Q: What does ML-r2SCAN meta-GGA give for the (01-12) surface of TlRhO2 (R-3m)?
A: The γ_surf is 0.70 J/m2.

Q: What does ML-r²SCAN with HSE06 band edges give for the interface between PtIn2 and AlN(0001) (remark: this method failed a lab check)?
A: The Schottky barrier Φn is 2.65 eV.

Q: What does ML-r²SCAN+rVV10 give for an I4/mcm Hf2Si(001)/Pnma CaSc2O4(001) stack (remark: this method failed a lab check)?
A: The work of interfacial separation is 2.18 J/m2.

Q: What does ML-r²SCAN+rVV10 give for Bi10CaSrO17 (P2_1/m)?
A: The formation energy from the elements is -1.59 eV per atom.

Q: What does ML-r²SCAN with HSE06 band edges give for the interface between TiRe and Si(110), with interfacial Y (remark: this method failed a lab check)?
A: The Schottky barrier Φn is 0.31 eV.

Task: estimate the ML-r2SCAN meta-GGA result for CoMn2Si (F-43m).
Answer: estimated band gap 0.00 eV

Q: What does ML-r2SCAN meta-GGA give for Ba2Hf4In6Ni3P (P4mm)?
A: The formation energy from the elements is -0.54 eV per atom.

Q: What does ML-r²SCAN+rVV10 with HSE06 band edges give for 1L-Sb2Te3 on a Ti2CCl2 electrode (remark: this method failed a lab check)?
A: The Schottky barrier Φn is 0.23 eV.

Task: estimate the ML-HSE06 hybrid DFT result for the (100) surface of Ti3NbVO11 (P21/m) (from the bulk band edges).
Answer: E_vac − E_VBM 8.82 eV

Task: estimate the ML-r2SCAN meta-GGA result for the (01-12) surface of HInO2 (R-3m).
Answer: γ_surf 0.81 J/m2

Q: What does ML-r2SCAN meta-GGA give for AlNiLa (I4_1md)?
A: The bulk resistivity at room temperature is 91 micro-ohm cm.

Task: estimate the ML-r2SCAN meta-GGA result for glassy Zr–P–Y–B–O (25.8 at.% Zr, 3.4 at.% P, 2.7 at.% Y, 1.7 at.% B and 66.5 at.% O) (remark: a learned potential made the glass).
Answer: static dielectric constant 19.8

Q: What does ML-r²SCAN with HSE06 band edges give for a sulfur-site vacancy in Sc2ZnS4 (Fd-3m) (remark: further charges may be stable)?
A: The E(+/0) - E_VBM is 1.50 eV.

Q: What does ML-HSE06 with spin–orbit coupling give for the interface of In0.1875Ga0.8125As0.0625Sb0.9375 with InxAl1−xAs (x = 0.25) (substrate: In0.125Al0.8125Ga0.0625As0.5Sb0.5(001)) (remark: this method failed a lab check)?
A: The CBO (In0.25Al0.75As relative to In0.1875Ga0.8125As0.0625Sb0.9375) is 0.09 eV.

Task: estimate the ML-r2SCAN meta-GGA result for the interface between Ca5Au2 and Cd2SeTe(001).
Answer: interface energy E_int -2.50 J/m2

Q: What does ML-DD-r²SCANH with spin-orbit coupling give for Ta3MgO8 (P2_1/c)?
A: The estimated band gap is 1.28 eV.

Q: What does ML-r²SCAN+rVV10 with HSE06 band edges give for 1L-SnSe2 on an Au(111) electrode (remark: this method failed a lab check)?
A: The Schottky barrier Φn is 0.04 eV.

Q: What does ML-r²SCAN+rVV10 with HSE06 band edges give for Pd(111) on top of MgTiO3(10−14)?
A: The Schottky barrier Φn is 1.75 eV.

Task: estimate the ML-HSE06 hybrid DFT result for NiRhTe4 (P2/m).
Answer: estimated band gap 0.00 eV

Task: estimate the ML-r²SCAN with HSE06's shift result for glassy P–Si–Zn–Al–O (12.2 at.% P, 11.2 at.% Si, 5.8 at.% Zn, 4.8 at.% Al and 66 at.% O) (remark: a learned potential made the glass; this method failed a lab check).
Answer: estimated optical band gap Eg from the Tauc plot 5.94 eV

Q: What does ML-r²SCAN+rVV10 with HSE06 band edges give for an Im-3m Ir3Ge7(110) contact to Cc Cu2SiSe3(010) (remark: this method failed a lab check)?
A: The Schottky barrier Φn is 0.78 eV.

Task: estimate the ML-DFT (PBEsol) result for AuCo15Fe2Sc4 (I4/mmm).
Answer: bulk resistivity at room temperature 29.1 micro-ohm cm

Q: What does ML-HSE06 hybrid DFT give for SnBa2As2 (P2_1/c)?
A: The estimated band gap is 0.87 eV.

Q: What does ML-r2SCAN meta-GGA give for SrAg2TiS4 (I222)?
A: The bulk modulus is 46.2 GPa.

Q: What does ML-r2SCAN meta-GGA give for Ta and Cu on each other's sites in Cu3TaS4 (C2) (charge: 0)?
A: The formation energy of a close antisite pair is 3.91 eV.

Task: estimate the ML-r2SCAN meta-GGA result for Ga7Mg (Fm-3m).
Answer: formation energy from the elements 0.07 eV per atom

Task: estimate the ML model of a dielectric-dependent hybrid with spin–orbit coupling result for β-Al1.25In0.25Ga0.5O3/β-In0.25Ga1.75O3 on β-AlGaO3(010) (remark: this method failed a lab check).
Answer: CBO (β-In0.25Ga1.75O3 relative to β-Al1.25In0.25Ga0.5O3) -1.03 eV

Q: What does ML-r2SCAN meta-GGA give for Ni3Si on F-terminated diamond(110)?
A: The interface energy E_int is -2.72 J/m2.

Task: estimate the ML-r2SCAN meta-GGA result for InPdMo4N2 (P2/m).
Answer: elastic shear modulus 87 GPa

Q: What does an ML model of a dielectric-dependent hybrid with spin–orbit coupling give for the interface of SrTiO3 with KTaxSb1−xO3 (x = 0.75) (substrate: KTa0.25Sb0.75O3(001)) (remark: this method failed a lab check)?
A: The CBO (KTa0.75Sb0.25O3 relative to SrTiO3) is 0.09 eV.

Q: What does ML-r²SCAN+rVV10 give for a Fm-3m Au(111)/P4/mbm V3B2(100) stack (remark: this method failed a lab check)?
A: The work of interfacial separation is 3.65 J/m2.

Task: estimate the ML-r²SCAN+rVV10 result for LaPb2NaSe4 (P2/m).
Answer: mh 0.44 m0